Rough figures, taken from calculations and perturbed at random

Crystal  Symmetry  Case  Method  Remark  Result
2H-AlN  -  Li_Al–Ga_Al center  approximate hybrid DFT (HSE06)  -  (-/2-) thermodynamic transition level above the valence band edge 1.73 eV
corundum Al2O3  R-3c, No. 167  Na interstitial migration, 1+ charge state  approximate hybrid DFT (HSE06)  -  ΔEm for migration in the (0 0 1) plane 2.83 eV
4H-SiC  P63mc  Sc on Si's site next to a vacancy of Si  approximate hybrid DFT (HSE06)  Sc_Si–v_Si(-2) can rearrange into a lower defect; Sc_Si–v_Si can rearrange into a lower defect; v_Si can rearrange into a lower defect  complex binding energy for (Sc_Si–V_Si)^{2-} from Sc_Si^{-} + V_Si^{-} (> 0 is attractive) -0.34 eV
polar orthorhombic HfO2  Pca2_1, No. 29  diffusion of the N_O-V_O complex, 1+ charge state  approximate DFT (r2SCAN)  -  migration energy barrier along the [0 0 1] direction 1.51 eV
wurtzite ZnO  -  S_O–N_O center  approximate hybrid DFT (HSE06)  N_O–S_O can rearrange into a lower defect  (0/-) thermodynamic transition level above the valence band edge 1.72 eV
beta-Si3N4  -  O_i–H_i center  approximate hybrid DFT (HSE06)  the host may rearrange around H_i–O_i(-1)  (+/-) thermodynamic transition level above the valence band edge 1.1 eV
α-quartz SiO2  P3_221, No. 154  V_O–B_Si center  approximate hybrid DFT (HSE06)  -  (0/-) thermodynamic transition level above the valence band edge 5.09 eV
zinc-blende InP  F-43m  Mg on In's site next to Si on In's site  approximate hybrid DFT (HSE06)  -  complex binding energy for Fermi level at the conduction band minimum (> 0 is attractive) 0.19 eV
wurtzite GaN  -  Cd_Ga–B_Ga center  approximate hybrid DFT (HSE06)  -  (+/0) thermodynamic transition level above the valence band edge 0.3 eV
monoclinic ZrO2  -  Y_Zr–La_Zr center  approximate hybrid DFT (HSE06)  -  (0/2-) thermodynamic transition level above the valence band edge 1.06 eV
rutile TiO2  P4_2/mnm, No. 136  Cl interstitial migration, 1+ charge state  approximate DFT (r2SCAN)  -  migration energy barrier along the [0 0 1] direction 1.36 eV
ordered Hf0.5Zr0.5O2  Pc, No. 7  W_Hf–Al_Hf center, an ordered alloy  approximate hybrid DFT (HSE06)  some electrons of Al_Hf–W_Hf(-4) may be the host's own; Al_Hf–W_Hf(-4) may not be converged  (2-/4-) thermodynamic transition level above the valence band edge 5.43 eV